Estimated by a model fitted to DFT

{"compound": "I4/mmm La2O2Te(103) on I-42d CuInSe2(110)", "method": "surrogate r²SCAN+rVV10", "work of separation [J/m²]": 0.57}
{"compound": "Fm-3m PtSn₂(110) on I-42d CuGaSe₂(110)", "method": "surrogate r²SCAN+rVV10", "remark": "this method failed a lab check: work of separation", "work of separation [J/m²]": 0.63}
{"compound": "Fm-3m Na₂Se(110) on Pa-3 RuTe₂(100)", "method": "surrogate r²SCAN+rVV10", "work of separation [J/m²]": 0.43}
{"compound": "C2/m CuAl(001) on Pnma LaScO₃(001)", "method": "surrogate r²SCAN+rVV10", "remark": "this method failed a lab check: work of separation", "work of separation [J/m²]": 1.61}
{"compound": "P6₃/mmc Os(10-10) on F-43m ZnSe(100)", "method": "surrogate r²SCAN+rVV10", "remark": "this method failed a lab check: work of separation", "work of separation [J/m²]": 2.11}
{"compound": "Pnma Pd₃B(001) on P4₂/n Hf₃Ge(100)", "method": "surrogate r²SCAN+rVV10", "work of separation [J/m²]": 4.17}
{"compound": "Pm-3m LaPd₃(111) on Fm-3m La(111)", "method": "surrogate r²SCAN+rVV10", "work of separation [J/m²]": 2.28}
{"compound": "I41/a CaMoO4(001) on Pm-3m ScF3(100)", "method": "surrogate r²SCAN+rVV10", "work of separation [J/m²]": 0.83}